Surrogate-model predictions

crystal; method; remark; W_sep [J/m2]
cubic Au(111) on tetragonal AgAlTe₂(101); estimated r2SCAN+rVV10; this method failed a lab check: work of separation; 1
tetragonal NbRu(111) on tetragonal Ba₂Nb₅O₉(001); estimated r2SCAN+rVV10; -; 2.7
cubic NdPt₂(100) on orthorhombic Li₂PdO₂(001); estimated r2SCAN+rVV10; this method failed a lab check: work of separation; 1.6
cubic RbAu(110) on cubic K₃AuO(110); estimated r2SCAN+rVV10; -; 0.4
tetragonal Pt₃Ge(112) on tetragonal Ga₂AsP(112) [zincblende (110)]; estimated r2SCAN+rVV10; this method failed a lab check: work of separation; 2
cubic LaMg₃(110) on tetragonal NbAs(103); estimated r2SCAN+rVV10; -; 2.3
interface between Ag(111) and LiCl(110) (rock salt structure); estimated r2SCAN+rVV10; this method failed a lab check: a work of adhesion's change between two substrates; 0.4
cubic ErSb(100) on tetragonal AgGaSe₂(101); estimated r2SCAN+rVV10; this method failed a lab check: work of separation; 0.8
Pm-3n Cr3Si(110) on P21/m PbTi3O7(101); estimated r2SCAN+rVV10; this method failed a lab check: work of separation; 1.9
cubic TaC(100) on cubic LuN(100); estimated r2SCAN+rVV10; this method failed a lab check: work of separation; 1.1
orthorhombic NiGe(101) on hexagonal Sc₅Ge₃(0001); estimated r2SCAN+rVV10; -; 3
tetragonal SnO(001) on cubic PbS(100); estimated r2SCAN+rVV10; -; 0.3
cubic Cr₃Si(100) on tetragonal TiAl(110); estimated r2SCAN+rVV10; -; 3.8
cubic KZnF₃(100) on cubic SrF₂(110); estimated r2SCAN+rVV10; -; 1
interface between Pd(111) and GaN(112̄0) (wurtzite structure); estimated r2SCAN+rVV10; this method failed its lab check; 2.3
tetragonal CdSiAs₂(110) on orthorhombic BiInO₃(100); estimated r2SCAN+rVV10; -; 1.4